According to ML-r2SCAN+rVV10, the cubic CdS(100)/tetragonal CuInSe₂(101) interface (remark: this method failed a lab check) has a separation work of 0.96 J/m².

At the ML-r2SCAN level, a (1 0 9)-oriented surface of ordered Ta₀.₅Nb₀.₅O₂ (I4₁md) shows a surface formation energy of 1.25 J/m².

At the ML-r2SCAN+rVV10 level, ordered Mg₀.₅Hg₀.₅Te (R3) (at 300 kelvin) shows an isotopically pure κph of 0.68 W m-1 K-1.

At the ML-r2SCAN level, C₁₁H₉N₃O₄ (P2₁/m) shows a bulk modulus K of 13.7 GPa.

According to ML-r2SCAN+rVV10, amorphous Al₀.₇₉Ba₀.₁₁Ti₀.₁O₁.₄₉₅ (remark: a learned potential made the glass) has a Young modulus of 120 GPa.

At the ML-r2SCAN+rVV10 with HSE06 band edges level, the PdTe₂/MoTe₂ monolayer contact (remark: this method failed a lab check) shows an n-SBH of 0.84 eV.

At the ML-r2SCAN level, V(O)[0] in Ti₄AlO₃ (P6₃/mmc) (O-rich limit) shows an energy of formation of 5.10 eV.

According to ML-r2SCAN+rVV10, Ba₂CsSb₂ (C2/m) has an elastic shear modulus of 10.2 GPa.